Neural-network predictions for real and hypothetical materials (not first-principles results).

compound & space group & method & linear-in-k valence-band spin-splitting parameter [eV Å] \\
\hline
C6H8N6 & C2/c & ML-r²SCAN + spin-orbit coupling & 0.0000 \\
Ca5Sb2S2 & C2/m & ML-r²SCAN + spin-orbit coupling & 0.0000 \\
K3LiSe2O8 & P-3m1 & ML-r²SCAN + spin-orbit coupling & 0.0000 \\
C6H8IN3O5 & P-1 & ML-r²SCAN + spin-orbit coupling & 0.0000 \\
MnAl2Cl8 & C2/c & ML-r²SCAN + spin-orbit coupling & 0.0000 \\
Y2Mo3O12 & P-421m & ML-r²SCAN + spin-orbit coupling & 0.0552 \\
Rb4Mo2BiSb & Amm2 & ML-r²SCAN + spin-orbit coupling & 0.1863 \\
YBiO3 & C2/m & ML-r²SCAN + spin-orbit coupling & 0.0000 \\